Rough figures, taken from calculations and perturbed at random

A defect pair of substitutional N on the O site and substitutional Sn on the Si site in α-quartz SiO₂ [P3₂21, trigonal] was studied in approximate HSE06 (remark: the host may rearrange around N_O–Sn_Si(+3); N_O–Sn_Si(+3) may not be converged; the host may rearrange around N_O–Sn_Si(+2)), where its E(+2/+3) - E_VBM equals -0.03 eV.